Machine-learning estimates, not calculations

With estimated HSE06, we obtain for N on O's site next to W on Zr's site in monoclinic ZrO2 (remark: shallow levels aren't counted) a distance of the +6/+4 level below the conduction band of 4.12 eV.

Calculations on the Cl_O-N_i pair in beta-Ga2O3 with surrogate HSE06 (remark: shallow levels aren't counted) yield a distance of the +2/0 level below the conduction band of 2.26 eV.

With ML-estimated r2SCAN, we obtain for mobile interstitial Ru in the +4 charge state in monoclinic HfO2 a long-range migration barrier of 3.19 eV.

With estimated HSE06, we obtain for C replacing a Zn atom next to an In_Zn substitution in zinc-blende ZnSe in F-43m (remark: shallow levels aren't counted) a +3/+1 level relative to the VBM of 0.9 eV.

Calculations on Co in interstitial configuration in charge state +3 in hexagonal La2O3 with ML-estimated r2SCAN yield a kinetic barrier to long-range diffusion of 1.5 eV.

With surrogate HSE06, we obtain for the nearest-neighbour configuration of the H_i defect and the Al-on-In substitution in zinc-blende InP in F-43m an energy gain upon Al_In(0) + H_i(-1) → Al_In–H_i(-1) of 0.21 eV.

Calculations on interstitial Co with charge +3 in Si in Fd-3m (diamond-cubic) with surrogate HSE06 yield a migration barrier of 0.99 eV.

With ML-predicted HSE06, we obtain for a complex of Mn replacing a C atom and Pt replacing a C atom in 4H-SiC in P63mc a defect-pair binding energy for Mn_C(-1) + Pt_C(-1) → Mn_C–Pt_C(-2) of 0.7 eV.

Calculations on interstitial K adjacent to the O vacancy in quartz (SiO2) in P3221 with surrogate HSE06 yield a binding energy (positive if they attract) (Fermi level at mid-gap) of 0.15 eV.

With surrogate HSE06, we obtain for a complex of the O vacancy and an extra, interstitial K atom in bixbyite In2O3 (remark: shallow levels aren't counted) a +2/+1 level, VBM-referenced of 2.33 eV.

With ML-HSE06, we obtain for a F_i interstitial beside Be substituting for Ga in zinc-blende GaP in F-43m a binding energy (positive if they attract) (Be_Ga(-1) + F_i(-1) → Be_Ga–F_i(-2)) of -0.34 eV.

Calculations on a complex of O substituting for S and a Cu_i interstitial in 2H-MoS2 with ML-predicted HSE06 yield a binding energy (positive if they attract) (Fermi level at the conduction band's bottom) of 0.25 eV.

With ML-predicted HSE06, we obtain for F on O's site next to Ge on Sc's site in bixbyite Sc2O3 a pair binding energy for a Fermi level at the conduction band's bottom of 1.04 eV.

Calculations on the Cd_In-V_In pair in InGaZnO4 in P2/m (an ordered alloy) with estimated HSE06 (remark: shallow levels aren't counted) yield a transition level below conduction band (-3/-4) of 0.91 eV.

Calculations on Ca on the Si site paired with a C_i interstitial in β-Si3N4 with estimated HSE06 yield a binding energy (positive if they attract) (Ca_Si(0) + C_i(+1) → Ca_Si–C_i(+1)) of 2.41 eV.

Calculations on interstitial Al diffusion in TiO2 in I41/amd (anatase, charge +1) with ML-predicted r2SCAN yield a migration energy of 1.31 eV.